{"formula": "fcc Al(110)/cubic BaSnO3(110) junction", "xc": "ML-r2SCAN+rVV10", "shortest distance across the interface [angstrom]": 1.74}
{"formula": "hexagonal BN(0001)/monoclinic BaTi2O5(10-1) junction", "xc": "ML-r2SCAN+rVV10", "shortest distance across the interface [angstrom]": 2.46}
{"formula": "P6/mmm ThIr5(11-21) on P63/mmc MoTe2(0001), fit 2", "xc": "ML-r2SCAN+rVV10", "shortest distance across the interface [angstrom]": 2.56}
{"formula": "rock-salt NdSb(100)/cubic LaSn3(100) junction", "xc": "ML-r2SCAN+rVV10", "shortest distance across the interface [angstrom]": 3.09}
{"formula": "P63/mcm Hf5Si3(10-10) on Fm-3m Cs2TeCl6(110)", "xc": "ML-r2SCAN+rVV10", "shortest distance across the interface [angstrom]": 2.45}
{"formula": "cubic BeS(110)/tetragonal InGaSb2(100) [zincblende (110)] junction, fit 2", "xc": "ML-r2SCAN+rVV10", "shortest distance across the interface [angstrom]": 2.59}
{"formula": "orthorhombic PtGe2(010)/monoclinic AlGa3N4(010) [wurtzite (11-20)] junction", "xc": "ML-r2SCAN+rVV10", "shortest distance across the interface [angstrom]": 1.94}
{"formula": "rhombohedral NaHoS2(0001)/cubic MgPd(110) junction", "xc": "ML-r2SCAN+rVV10", "shortest distance across the interface [angstrom]": 2.64}
{"formula": "cubic TiW(110) [bcc (110)]/cubic Nb3Sn(100) junction", "xc": "ML-r2SCAN+rVV10", "shortest distance across the interface [angstrom]": 2.62}
{"formula": "Pmmn Cu3Al(100) on Im-3m W(100), fit 4", "xc": "ML-r2SCAN+rVV10", "shortest distance across the interface [angstrom]": 2.51}
{"formula": "SiO2(100) [P41212]/cubic TiC(100) junction", "xc": "ML-r2SCAN+rVV10", "shortest distance across the interface [angstrom]": 1.80}
{"formula": "tetragonal ZnGeP2(110)/cubic RbF(100) junction, fit 2", "xc": "ML-r2SCAN+rVV10", "shortest distance across the interface [angstrom]": 2.66}